glassy Si22.7Al8.5Y4.3O64.5
functional: ML-r²SCAN+rVV10
remark: a learned potential made the glass
formation energy: -3.11 eV/atom

molybdenum diboride (space group P6/mmm)
functional: ML-r²SCAN, quasi-harmonic to first order
mean linear thermal expansion at 300 K by r2SCAN: 6.9 10⁻⁶/K

Be4Ni5PdY3 (space group Cmm2), (110) surface
functional: ML-RPBE
adsorption energy of N by RPBE: -1.31 eV

Al(100)/single-layer HfS2 junction
functional: ML-r²SCAN+rVV10
unrelaxed work of separation: 0.39 J/m²

glassy Si24.4B8.1Mg6.2O49N12.2
functional: ML-r2SCAN
remark: a learned potential made the glass
static dielectric constant: 5.43

MoO5Zr (space group C2/c), (100) surface, from the bulk band edges
functional: ML-r2SCAN
ionization potential: 7.41 eV

Al5Ga2P7 (space group C2/m)
functional: ML-r2SCAN
electronic permittivity by r2SCAN: 7.94

Cu5FeO8 (space group P-1)
functional: ML-r²SCAN+U
plasma frequency: 0.91 eV

CaIO6Rh (space group P-31c), (10-10) surface, from the bulk band edges
functional: ML-HSE06
ionization potential: 6.83 eV

GeNbPd5 (space group P4/mmm)
functional: ML-r2SCAN
plasma frequency: 2.88 eV

GaInO5Ti (space group P21/c)
functional: ML-r²SCAN+rVV10
hole mass: 4.1 m_e

CuGdZn2 (space group Pnma), (201) surface
functional: ML-RPBE
adsorption energy of CO by RPBE: -1.05 eV

InAlP2 (space group P-4m2), Al migration by the vacancy mechanism, charge: 2, path: the easiest
functional: ML-HSE06 on a learned potential's paths
migration barrier: 2.08 eV

Pb(111) deposited on WSi2(110)
functional: ML-r²SCAN+rVV10
remark: this method failed a lab check
work of separation: 1.51 J/m²

GaAs(110) [F-43m]/TaRuSb(110) [F-43m]
functional: ML-r²SCAN+rVV10 with HSE06 band edges
valence offset (film less substrate): -0.16 eV

As3Co4S5 (space group R3), V_S[0] defect, S-rich limit
functional: ML-r2SCAN
formation energy: 2.68 eV

AgPt2PS4 (space group Pmn21), (010) surface, from the bulk band edges
functional: ML-HSE06
ionization potential: 5.80 eV

CsSbZn (space group P3), 300 K
functional: ML-r²SCAN+rVV10
isotopically pure lattice thermal conductivity: 1.40 W/(m K)

InTi6Zn (space group P-6m2), (10-12) surface
functional: ML-PBEsol
surface energy: 2.01 J/m²

glassy niobium-zirconium-arsenic (53 at.% Nb, 4 at.% Zr and 43 at.% As)
functional: ML-r²SCAN+rVV10
remark: a learned potential made the glass
Young's modulus: 124 GPa

amorphous SiO2/HfO2 stack with a layer of lead oxide
functional: ML-r2SCAN
remark: a learned potential made the glass; this method failed a lab check; the HfO2 is largely crystalline
threshold shift: -0.914 V

GaInRh (space group Pnma), (210) surface
functional: ML-r2SCAN
surface energy: 1.05 J/m²

junction between In0.1875Ga0.8125As and Zn0.6875Mg0.3125S0.875Se0.125 on GaAs(001)
functional: ML-HSE06 + SOC
remark: this method failed a lab check
electron barrier from the first layer into the second: 0.47 eV

CuS7SnTb3 (space group P63), N_S defect
functional: ML-r²SCAN with HSE06 band edges
remark: further charges may be stable; 4f levels left out
transition level above valence band (0/-1): 0.79 eV

MgMn2O12PbTeW (space group C2/c)
functional: ML-r²SCAN+U
hole mass: 4.5 m_e

B8Dy2O16Sr (space group P21/c), Sr–Dy antisite pair, charge: 0
functional: ML-r2SCAN
energy to exchange two nearby atoms: 1.24 eV

WB(001) [I41/amd] deposited on Sr3P4(110) [Fdd2]
functional: ML-r²SCAN+rVV10 with HSE06 band edges
remark: this method failed a lab check
electron barrier: 0.62 eV

CaIO2Sb (space group P21/m), (100) surface, from the bulk band edges
functional: ML-HSE06
ionization potential: 6.47 eV

a-Al2O3 with a CaNb overlayer, with 2 O/nm² at the interface
functional: ML-r2SCAN
remark: a learned potential made the glass; this method failed a lab check
effective work function: 3.23 eV

Ag2CaSe4Si (space group I222), H_i defect
functional: ML-r²SCAN+rVV10 with HSE06 band edges
remark: further charges may be stable
transition level above valence band (+1/0): 0.01 eV

AlScSe2 (space group R-3m)
functional: ML-HSE06
formation energy: -1.18 eV per atom

AlGeS (space group R-3m)
functional: ML-r²SCAN+rVV10
mean electron effective mass: 0.53 electron masses